Estimates from a network trained on simulations for known or invented materials (not calculations):

Within ML-r2SCAN+rVV10 with HSE06 band edges, a tellurium antisite on the gallium site in chalcopyrite AgGaTe2 (growth conditions most conducive to defect formation) (remark: further charges may be stable) is found to have a defect formation energy at mid-gap of 1.56 eV.
Interstitial selenium in SrIn2Se4 (Fddd) (growth conditions most conducive to defect formation) was studied in ML-r2SCAN+rVV10 with HSE06 band edges (remark: further charges may be stable), where its defect formation energy at mid-gap equals 0.81 eV.